glassy Si-La-Ba-O (cation ratio Si:La:Ba = 72:17:11); ML-r2SCAN+rVV10 (remark: a learned potential made the glass); ρ: 3.52 g/cc
Y2IrAlH12 (I-42d, #122); ML-r2SCAN; modulus of elasticity in shear: 36.1 GPa
TbAgSn (P63mc); ML-r2SCAN; E_f: -0.69 eV atom⁻¹
K(110) on ZnAl2O4(001) (spinel structure); ML-r2SCAN+rVV10 with HSE06 band edges; Ec − EF at the interface: 1.05 eV
YZrIr4 (F-43m); ML-r2SCAN; ωp: 3.17 eV
Y12ZrIn3 (P4/mmm, #123); ML-r2SCAN; predicted E_gap: 0.00 eV
Sc6TePt6O23 (P21, #4); ML-r2SCAN; hole effective mass: 4.9 m0
lanthanum disilicate (110) (C2/c, #15), from the bulk band edges; ML-HSE06; ionisation energy: 7.04 eV
Ba2MgAu7 (P-4m2, #115); ML-r2SCAN; modulus of elasticity in shear: 14.2 GPa
C14H14Cl4O (P-1, #2); ML-HSE06; predicted E_gap: 4.38 eV
HfZrPt2Sn2 (010) (P-1, #2), from the bulk band edges; ML-HSE06; ionisation energy: 4.57 eV
Mn3Nb2O8 (121) (I41/a, #88); ML-r2SCAN+U; ionisation energy: 5.73 eV
Y8Mg2In (C2/m, #12); ML-r2SCAN; predicted E_gap: 0.00 eV
Sn(110) deposited on Bi2Te3(0001); ML-r2SCAN+rVV10 (remark: this method failed a lab check); work per unit area to separate the interface into two free surfaces: 0.39 J/m²
melt-quenched amorphous cobalt-zirconium-silicon (71 at.% Co, 15 at.% Zr and 14 at.% Si); ML-r2SCAN (remark: a learned potential made the glass; the modulus is about 15% above a fully relaxed glass's); E: 152 GPa
Cu3Au(111) on Sr-terminated orthorhombic perovskite-structured SrZrO3(101); ML-r2SCAN+rVV10 with HSE06 band edges; Ec − EF at the interface: 2.11 eV